- amorphous In10S8Te82: ML-r2SCAN+rVV10 (remark: a learned potential made the glass) modulus of elasticity 20.6 GPa
- mercury strontium titanium oxide HgSrTi2O6 (I4mm), O diffusion via vacancies, ion charge: -2, path: the easiest: ML-HSE06 on a learned potential's paths E_mig 0.46 eV
- MgBeSn2As4 (I-4): ML-DD-RSH-CAM with spin-orbit coupling estimated energy gap 1.22 eV
- CuPd (110)/Y2Si2O7 (110) interface: ML-r2SCAN+rVV10 with HSE06 band edges electron injection barrier 2.90 eV
- amorphous Sn47Ga26Te17Ge10 oxide: ML-r2SCAN (remark: a learned potential made the glass) total dielectric constant (electronic + ionic) 13.5
- MoRu3 intermetallic (P-6m2), interchange of one Mo atom and one Ru atom, charge: 0: ML-r2SCAN formation energy of a close antisite pair -0.30 eV
- amorphous Ni0.42H0.28O0.16Si0.14 (density 2.367 g/cm³): ML-r2SCAN+rVV10 (remark: a learned potential made the glass) modulus of elasticity 130 GPa
- Al (Fm-3m), Mn as a dilute alloying solute: ML-r2SCAN solution energy referenced to the solute's elemental chemical potential -0.61 eV
- InTaOBr2F2 (C2): ML-r2SCAN+rVV10 effective hole mass 0.82 m_0
- Ca5Bi3 intermetallic (I4/mcm), neutral Ca monovacancy (V_Ca), Ca-rich: ML-r2SCAN defect formation energy 1.24 eV
- KNaAgPS4 (I-4): ML-r2SCAN average electron effective mass 0.64 m_0
- amorphous SiO2/HfO2 gate stack with 75% Tb–25% Ba oxide dipole layer: ML-r2SCAN (remark: a learned potential made the glass; this method failed a lab check; the HfO2 is largely crystalline) Vt shift -0.723 V